Estimates, from a fitted model

Here, CaCd6Co2Ge5 has an ML-estimated stiffness coefficient C11 of 142 GPa.
FeAg: ML-estimated elastic constant C11 = 154 GPa
Mg0.9Mn0.1H2O2 has an ML-estimated elastic stiffness constant C11 of 120 GPa at room temperature.